Estimates only: a machine-learned model predicted what each named method would give, and no value below is a calculation or measurement. Some random noise has been added.

Using ML-estimated DFT-HSE06, we find that the pair binding energy (neutral defects, positive means attraction) for the selenium–selenium complex (SeGe–SeGe) in diamond-cubic Ge is 2.0 eV.
If you need the E<sub>b</sub> for neutral pair from neutral constituents (energy released on pairing) for a cobalt–strontium defect pair (Co<sub>i</sub>–Sr<sub>Ga</sub>) in monoclinic indium gallium zinc oxide (InGaZnO<sub>4</sub>) (P2/m, monoclinic, an ordered alloy), ML-estimated DFT-HSE06 gives about 2.81 eV.
The ML-estimated DFT-HSE06 number for the pairing energy (isolated neutral defects minus neutral pair, positive if bound) of a pair of adjacent defects in single-layer MoSe2 comprising a single Mo vacancy and Ta occupying one Mo site is 0.8 eV.
At the ML-estimated DFT-r2SCAN level, the segregation energy (dopant energy at the best interface site minus that inside the semiconductor) for an interstitial Cl atom sitting between the Pt3Pb film and the Si(100) surface (remark: an idealized interface) is -2.9 eV.
In the ML-estimated r2SCAN+rVV10 description of La-ended La2SiO5(010) covered first with 2/3 ML of Mg and then with Pt(111) (remark: this method failed a lab check: a work of adhesion's change between two substrates), the work of separation is 1.78 J/m2.
Method: ML-estimated DFT-r2SCAN; property: relaxed separation energy per unit area; structure: an interface holding F impurities at 1.3e15 cm⁻² between Pd(001) and RuO2(110) (remark: not checked against measurements); value: about 0.9 J/m2.
What does ML-estimated r2SCAN+rVV10 give for the relaxed work of separation of the RuAl(110)-on-LaAlO3(10-14) interface carrying 1.1e15 N atoms per square centimetre (remark: this method failed a lab check: a work of adhesion's change between two substrates)? 1.3 J/m2.
The ML-estimated DFT-HSE06 binding energy of the complex for neutral defects (positive = bound) for Bi on Al's site next to N on O's site in theta-Al2O3 is 5.1 eV.
ML-estimated DFT-r2SCAN | the Pb(001)/rock salt-type TaN(110) interface with a sheet density of 1.1e15 S atoms per cm² (remark: not checked against measurements) | film-substrate work of separation (including relaxation, with the impurity remaining on the surface where it is more stable) | 1.2 J/m2
Evaluating the relaxed separation work (lower of the values for leaving the impurity on the film or on the substrate) for Al(111) on B-ended HfB2(0001) with 13.5 atoms/nm² of F trapped beneath the film (remark: this method has passed no lab check, and failed one on pairs that react) with ML-estimated r2SCAN+rVV10 gives 2.6 J/m2.
We report the ML-estimated r2SCAN+rVV10 relaxed film-substrate work of separation for the Rh(111)/corundum-type Al2O3(0001) interface with an amount of Ti equivalent to 1/2 ML (remark: this method failed a lab check: a work of adhesion's change between two substrates) as 2.86 J/m2.
Within the ML-estimated DFT-r2SCAN approximation, the impurity-modified work of separation for a layer of Ag(001) on a substrate of TiC(001) with 13.4 F atoms per square nanometre sandwiched between them (remark: not checked against measurements) takes the value about 1.7 J/m2.
The ML-estimated DFT-r2SCAN value of the segregation energy (best interface site versus semiconductor bulk, negative values favour pile-up) for the Ti_i defect located at the Si(110)/HfRu (relaxed from COD 1538250) boundary (remark: an idealized interface) is -1.81 eV.
The ML-estimated DFT-r2SCAN segregation energy (final minus initial energy as the dopant leaves the semiconductor interior for the best interface site) for the C_Si substitutional defect at the Er (hcp)/SiGe(100) interface (remark: an idealized interface) is -1.4 eV.
Turning to Al at an interstitial site at the interface between LaS and Ge(100) (remark: an idealized interface), the ML-estimated DFT-r2SCAN segregation energy (minimum dopant energy over interface sites minus its energy within the semiconductor) amounts to -1.8 eV.
